Bear in mind that ITb<sub>2</sub> has an ML-estimated formation enthalpy of -0.95 eV per atom.